Q: What does ML-DFT-r2SCAN give for a neutral Ge vacancy in LaMgFe₄Co₂Ge₃ (space group I4̄m2) (μ_Ge at the Ge-rich limit)?
A: The defect formation energy is 2.6 eV.

Task: estimate the ML-r²SCAN+U result for a neutral Ac vacancy in AcFeGe₂O₇ (space group P3₁21) (μ_Ac at the Ac-rich limit).
Answer: defect formation energy 14.4 eV

Q: What does ML-r²SCAN+U give for a neutral O vacancy in MgCrVO4 (space group Imma) (O-rich)?
A: The defect formation energy is 6.0 eV.

Task: estimate the ML-DFT-r2SCAN result for a neutral vanadium vacancy in InV₇O₁₉ (space group P6̄c2) (μ_V at the V-rich limit).
Answer: defect formation energy 11.1 eV

Task: estimate the ML-DFT-r2SCAN result for a neutral Si vacancy in FeNiSi₄ (space group P4/mmm) (μ_Si at the Si-rich limit).
Answer: defect formation energy 1.8 eV

Q: What does ML-DFT-r2SCAN give for a neutral Pd vacancy in Pd₄AlCo₃ (space group P4/mmm) (μ_Pd at the Pd-rich limit)?
A: The defect formation energy is 1.5 eV.

Task: estimate the ML-DFT-r2SCAN result for a neutral Nd vacancy in Nd₂GeO₅ (space group P2₁/c) (μ_Nd at the Nd-rich limit).
Answer: defect formation energy 13.3 eV

Q: What does ML-DFT-r2SCAN give for a neutral Tb vacancy in MgCu2-type TbAl₂ (μ_Tb at the Tb-rich limit)?
A: The defect formation energy is 3.0 eV.

Task: estimate the ML-r²SCAN+U result for a neutral Sr vacancy in SrMo₂O₄ (space group P31m) (μ_Sr at the Sr-rich limit).
Answer: defect formation energy 4.7 eV

Task: estimate the ML-DFT-r2SCAN result for a neutral O vacancy in HfTi₃O (space group Pnma) (μ_O at the O-rich limit).
Answer: defect formation energy 6.3 eV

Q: What does ML-DFT-r2SCAN give for a neutral Pt vacancy in Zr2GaPt (space group P63/mmc) (Pt-rich)?
A: The defect formation energy is 3.6 eV.

Task: estimate the ML-DFT-r2SCAN result for a neutral C vacancy in Sr₃GeC₃ (space group R3̄) (μ_C at the C-rich limit).
Answer: defect formation energy 1.6 eV